| crystal | symmetry | system | functional | formation energy [eV] |
|---|---|---|---|---|
| orthorhombic W12O32N | Amm2, orthorhombic | neutral oxygen-site vacancy, O-rich limit | ML-DFT-r2SCAN | 4.39 |
| cubic aluminium arsenide | F-43m, cubic | neutral aluminum-site vacancy, Al-rich limit | ML-r2SCAN+rVV10 | 4.71 |
| Ca3SbN | P63/mmc | neutral N vacancy, N-rich | ML-DFT-r2SCAN | 3.86 |
| HfMoO4 | I41/amd | neutral Hf vacancy, Hf-rich | ML-r2SCAN+U | 11.81 |
| tetragonal Y8MgBe3Se16 | P-4m2, tetragonal | neutral selenium-site vacancy, Se-rich limit | ML-r2SCAN+rVV10 | 3.38 |
| monoclinic Ti2GeO2 | C2/m, monoclinic | neutral oxygen-site vacancy, O-rich limit | ML-DFT-r2SCAN | 5.20 |
| tetragonal SRO327 | - | neutral oxygen-site vacancy, O-rich limit | ML-DFT-r2SCAN | 3.74 |
| tetragonal MgSc3Be2V2In4 | P4/nmm, tetragonal | neutral indium-site vacancy, In-rich limit | ML-DFT-r2SCAN | 1.93 |
| Y5Ta3 | P63/mcm | neutral Y vacancy, Y-rich | ML-DFT-r2SCAN | 1.88 |
| EuNiP | P63/mmc | neutral Ni vacancy, Ni-rich | ML-DFT-r2SCAN | 0.90 |
| tetragonal ordered AlSb0.5As0.5 | P-4m2, tetragonal | neutral aluminum-site vacancy, Al-rich limit | ML-r2SCAN+rVV10 | 3.13 |
| monoclinic La2BiRhO6 | P21/c, monoclinic | neutral oxygen-site vacancy, O-rich limit | ML-DFT-r2SCAN | 3.66 |